Estimated by a model fitted to DFT

ML-HSE06 gives the first-neighbour pair formed by Re occupying one Zr site and Y at a site normally held by Zr in monoclinic ZrO2 (remark: shallow levels aren't counted) a -1/-2 ionization level above the VBM of 4.95 eV. ML-estimated HSE06 gives the Cl_i-Na_i complex in diamond cubic Si (remark: shallow levels aren't counted) a +1/0 level relative to the VBM of 0.86 eV. ML-HSE06 predicts that the first-neighbour pair formed by the S-on-O substitution and Hf at a site normally held by Si in low quartz (SiO2) (remark: shallow levels aren't counted) has a 0/-2 level, VBM-referenced of 7.26 eV. estimated HSE06 gives a nearest-neighbor pair of a carbon vacancy and a Sc_C substitution in diamond (remark: shallow levels aren't counted) a -1/-2 level, VBM-referenced of 3.41 eV. ML-estimated HSE06 gives interstitial H directly beside substitutional Ba on the Al site in 2H-AlN (remark: shallow levels aren't counted) a E(+2/+1) − E_VBM of 0.51 eV. ML-estimated HSE06 predicts that Sn replacing a Hf atom paired with a missing Si atom in hafnon (HfSiO4) (remark: shallow levels aren't counted) has a E(-4/-6) − E_VBM of 6.28 eV. ML-HSE06 predicts that a phosphorus vacancy beside a nitrogen atom occupying a phosphorus site in zinc-blende InP (remark: shallow levels aren't counted) has a +3/+1 ionization level above the VBM of 0.28 eV. ML-HSE06 gives a complex of Ca in place of one Ga atom and Y at a Ga site in wurtzite GaN (remark: shallow levels aren't counted) a ε(0/-1) referenced to the valence band edge of 0.55 eV. surrogate HSE06 gives N on B's site next to Zr on B's site in hexagonal BN (remark: shallow levels aren't counted) a transition level above valence band (0/-1) of 3.99 eV. ML-predicted HSE06 predicts that C substituting for O with the Na_i defect as its nearest neighbour in bixbyite In2O3 (remark: shallow levels aren't counted) has a transition level above valence band (0/-1) of 2.6 eV. surrogate HSE06 predicts that a complex of Ge at a Sn site and a Cl atom at an interstitial site in litharge-type SnO (remark: shallow levels aren't counted) has a +1/-1 charge-state transition energy above the VBM of 0.49 eV. surrogate HSE06 predicts that the Ga_O-Ti_O pair in tetragonal SrTiO3 (remark: shallow levels aren't counted) has a position of the +5/+4 level above the VBM of 2.2 eV.